Machine-learning estimates (not calculations).

ML-DFT-r2SCAN predicts that B4TiW (space group Immm) (remark: probably metallic, and in good metals electrons carry most of the heat) has a minimum phonon thermal conductivity of 2.4 W m⁻¹ K⁻¹. ML-DFT-r2SCAN gives C4Pb3Zr6 (space group P-6m2) (remark: probably metallic, and in good metals electrons carry most of the heat) a minimum phonon thermal conductivity of 0.9 W m⁻¹ K⁻¹. ML-DFT-r2SCAN predicts that Al3Co5Cr10Sn2 (space group R-3m) (remark: probably metallic, and in good metals electrons carry most of the heat) has a minimum phonon thermal conductivity of 1.2 W m⁻¹ K⁻¹. ML-DFT-r2SCAN gives Fe4IrNi3 (space group R3) (remark: probably metallic, and in good metals electrons carry most of the heat) a minimum phonon thermal conductivity of 1.1 W m⁻¹ K⁻¹. ML-DFT-r2SCAN predicts that N3Th2Zr2 (space group C2/m) (remark: probably metallic, and in good metals electrons carry most of the heat) has a minimum phonon thermal conductivity of 1.0 W m⁻¹ K⁻¹. ML-DFT-r2SCAN predicts that La3O3Sc (space group P1) (remark: probably metallic, and in good metals electrons carry most of the heat) has a minimum phonon thermal conductivity of 0.70 W m⁻¹ K⁻¹. ML-DFT-r2SCAN gives GaNi4Te8 (space group F-43m) (remark: probably metallic, and in good metals electrons carry most of the heat) a minimum phonon thermal conductivity of 0.45 W m⁻¹ K⁻¹. ML-DFT-r2SCAN predicts that CdIn5Ga10Pd3Pt3 (space group Pm) (remark: probably metallic, and in good metals electrons carry most of the heat) has a minimum phonon thermal conductivity of 0.59 W m⁻¹ K⁻¹.